# Surrogate-model predictions for materials that may not exist (not simulated directly)

[an ML model of a dielectric-dependent hybrid + SOC] BiGaxSc1−xO3 (x = 0.75)/CaxPb1−xSnO3 (x = 0.5) heterojunction, (001) orientation, at the in-plane lattice constant of CaTiO3 (remark: this method failed a lab check): conduction band offset E_c(Ca0.5Pb0.5SnO3) − E_c(BiGa0.75Sc0.25O3) = -0.03 eV
[an ML model of a dielectric-dependent hybrid + SOC] BaTiO3/SrxPb1−xTiO3 (x = 0.5) heterojunction, (001) orientation, at the in-plane lattice constant of SrTiO3 (remark: this method failed a lab check): conduction band offset E_c(Sr0.5Pb0.5TiO3) − E_c(BaTiO3) = 0.14 eV
[an ML model of a dielectric-dependent hybrid + SOC] PbTiO3/AgTaO3 heterojunction, (001) orientation, at the in-plane lattice constant of PrScO3 (remark: this method failed a lab check): conduction band offset E_c(AgTaO3) − E_c(PbTiO3) = 0.40 eV
[an ML model of a dielectric-dependent hybrid + SOC] Ba0.5Pb0.5Sn0.5Ti0.5O3/KNbO3 heterojunction, (001) orientation, at the in-plane lattice constant of BaTiO3 (remark: this method failed a lab check): conduction band offset E_c(KNbO3) − E_c(Ba0.5Pb0.5Sn0.5Ti0.5O3) = -1.44 eV
[an ML model of a dielectric-dependent hybrid + SOC] β-AlInxGa1−xO3 (x = 0.25)/β-AlxIn1−xGaO3 (x = 0.5) heterojunction, (001) orientation, at the in-plane lattice constant of β-Al0.75In0.5Ga0.75O3 (remark: this method failed a lab check): conduction band offset E_c(β-Al0.5In0.5GaO3) − E_c(β-AlIn0.25Ga0.75O3) = -0.48 eV
[an ML model of a dielectric-dependent hybrid + SOC] BaxSr1−xHfO3 (x = 0.5)/AgTaO3 heterojunction, (001) orientation, at the in-plane lattice constant of SrHf0.75Ti0.25O3 (remark: this method failed a lab check): conduction band offset E_c(AgTaO3) − E_c(Ba0.5Sr0.5HfO3) = -1.80 eV
[an ML model of a dielectric-dependent hybrid + SOC] LaGaO3/PbHf0.25Ti0.75O3 on Ba0.5Ca0.5Sn0.75Ti0.25O3(001) (remark: this method failed a lab check): conduction band offset E_c(PbHf0.25Ti0.75O3) − E_c(LaGaO3) = -1.99 eV
[an ML model of a dielectric-dependent hybrid + SOC] β-Al1.25Ga0.75O3/β-Al0.75In0.5Ga0.75O3 on β-Ga2O3(−201) (remark: this method failed a lab check): conduction band offset E_c(β-Al0.75In0.5Ga0.75O3) − E_c(β-Al1.25Ga0.75O3) = -0.84 eV